# Output of a DFT surrogate for real and hypothetical materials

According to ML-r2SCAN with hybrid band edges, amorphous Sc0.7Ga0.3O1.5 on Ge (remark: a learned potential made the glass; this method failed a lab check) has a conduction-edge offset (barrier for electrons) of 2.25 eV.
According to ML-DFT-r2SCAN, a neutral Pd vacancy in SrCa2Pd2Au7 (R-3m) (Pd-rich) has an E_form of 0.79 eV.
According to ML-r2SCAN+rVV10 with HSE06 band edges, the tetragonal Ba2ZrO4 (001)/tetragonal Pb2ZrTiO6 (110) [perovskite (100)] interface has a VBO (film − the substrate) of -0.84 eV.
According to ML-r2SCAN+rVV10, BaSeF (Cmce) has a m_h of 0.90 mₑ.
At the ML-DFT-r2SCAN level, melt-quenched amorphous Ge40Te8S52 (remark: a learned potential made the glass) shows a zero-frequency dielectric constant of 11.4.
At the ML-r2SCAN+rVV10 level, P21/m Ir4Si5(001) on P42/mnm RuO2(110), fit 2 (remark: this method failed a lab check) shows a W_sep of 3.14 J m-2.
At the ML-DFT-r2SCAN level, Dy4HfNPt2 (P2/m) shows a compression modulus of 102 GPa.
According to ML-r2SCAN+rVV10 with HSE06 band edges, litharge-type SnO (001) with a Ni (111) overlayer has a Φ_Bn of -0.21 eV.
According to ML-r2SCAN+rVV10, amorphous Al53In39Si8 oxide (remark: a learned potential made the glass) has a modulus of elasticity of 122 GPa.
According to ML-DFT-HSE06, C12H14O2 (P-1) has a clamped-ion dielectric permittivity ε(∞) of 2.83.
At the ML-DFT-r2SCAN level, amorphous SiO2/HfO2 with an oxide layer of 50% Ba and 50% W (remark: a learned potential made the glass; this method failed a lab check; the HfO2 is largely crystalline) shows a threshold voltage shift ΔV_th of -0.815 V.
At the ML-DFT-r2SCAN level, Cu9Ga2Mg (P4/mmm) shows an estimated band gap E_g of 0.00 eV.
At the ML-DFT-r2SCAN level, C20H20N2O6 (P-1) shows a low-frequency dielectric constant of 4.21.
According to ML-HSE06 + spin-orbit coupling, the GaAs0.75P0.25/In0.4375Ga0.5625As heterojunction, (001) orientation, at the in-plane lattice constant of GaSb (remark: this method failed a lab check) has a VBO (first layer − the second layer) of 0.11 eV.
According to ML-DFT-r2SCAN, Ba2SnO4 (001) (I4/mmm) (from the bulk band edges) has an ionization potential (IP) of 4.04 eV.
At the ML-DFT-r2SCAN level, Cs3PtH5 (P4/mbm) shows a modulus of rigidity of 6.6 GPa.